## C<sub>3</sub>H<sub>5</sub>NO<sub>2</sub>SZn (P2<sub>1</sub>2<sub>1</sub>2<sub>1</sub>), Zn vacancy hopping, ion charge: 3, path: the easiest
ML-r²SCAN on a learned potential's paths results
migration barrier: 0.83 eV

## La<sub>3</sub>CuO<sub>5</sub> (C2/m), missing Cu atom (v<sub>Cu</sub>)
ML-r²SCAN with HSE06 band edges results
remark: further charges may be stable
transition level above valence band (0/-1): 0.73 eV

## Zr in Al at 750 K
ML-DFT (r2SCAN) results
free energy of segregation to grain boundaries: -0.43 eV

## ZrPt2Sn3 (Pn-3m), Pt and Zr on each other's sites, charge: 0
ML-DFT (r2SCAN) results
energy to exchange two nearby atoms: 2.48 eV

## (201)-oriented Tm<sub>4</sub>PTe<sub>3</sub> surface (Cmmm)
ML-r²SCAN+rVV10 results
work function: 3.05 eV

## 49.7HfO<sub>2</sub>·42.2SiO<sub>2</sub>·8.1Ta<sub>2</sub>O<sub>5</sub> glass
ML-r²SCAN+rVV10 results
remark: a learned potential made the glass
Young's modulus: 94 GPa

## Zn2SiO4 (Pc), temperature: 300
ML-DFT (r2SCAN) results
mean lattice thermal conductivity with one isotope of each element at 300 K by the Boltzmann equation in r2SCAN: 9.4 W/(m K)

## film of Ta on GaP(110)
ML-DFT (r2SCAN) results
interface energy: -0.08 J/m²